Properties predicted by machine learning (not first-principles results).

[ML-r2SCAN with HSE06 band edges] trigonal Cd7CaO8 in P3m1, Cd_Ca center, in the growth environment that most promotes this defect (remark: further charges may be stable): formation energy with Fermi level in mid gap = -0.2 eV
[ML-r2SCAN with HSE06 band edges] GaP in P63mc, interstitial H, in the growth that favours it most (remark: further charges may be stable): formation energy with Fermi level in mid gap = 2.3 eV
[an ML model of the study of a defect (r2SCAN+rVV10, against HSE06's band edges)] tetragonal Cd3MgTe4 in I-42m, Zn_i center (remark: further charges may be stable): defect's formation energy in mid-gap, under the growth that favours it = 1.4 eV
[ML-r2SCAN with HSE06 band edges] triclinic Ba3Nb2O18P4 in P-1, Sn_i center, in the growth environment that most promotes this defect (remark: further charges may be stable): formation energy with Fermi level in mid gap = 0.9 eV
[ML-r2SCAN+rVV10 with HSE06 band edges] monoclinic W2SeS3 in Pm, Nb_W center, in the growth environment that most promotes this defect (remark: further charges may be stable): formation energy with Fermi level in mid gap = -0.5 eV
[ML-r2SCAN with HSE06 band edges] wakefieldite (VYO4), H_i center, in the growth environment that most promotes this defect (remark: further charges may be stable): formation energy with Fermi level in mid gap = 0.1 eV
[ML-r2SCAN with HSE06 band edges] orthorhombic IrPTe in Pbca, Se_P center, in the growth environment that most promotes this defect (remark: further charges may be stable): formation energy with Fermi level in mid gap = 0.6 eV
[ML-r2SCAN with HSE06 band edges] NdTaO4 in P21/c, O vacancy, in the growth that favours it most (remark: further charges may be stable): formation energy with Fermi level in mid gap = -1.3 eV
[ML-r2SCAN with HSE06 band edges] Ge7Si9 in Pm, Cd on Ge's site, in the growth that favours it most (remark: further charges may be stable): formation energy with Fermi level in mid gap = 1.9 eV
[ML-r2SCAN+rVV10 with HSE06 band edges] monoclinic CrPrS3 in P2, Ge_Cr center, in the growth environment that most promotes this defect (remark: further charges may be stable): formation energy with Fermi level in mid gap = 0.8 eV
[an ML model of the study of a defect (r2SCAN, against HSE06's band edges)] cubic AlGa3P4 in P-43m, Zr_Ga center (remark: further charges may be stable): defect's formation energy in mid-gap, under the growth that favours it = 2.5 eV
[ML-r2SCAN with HSE06 band edges] Hf3GeO8 in I-42m, Cl on O's site, in the growth that favours it most (remark: further charges may be stable): formation energy with Fermi level in mid gap = 2.4 eV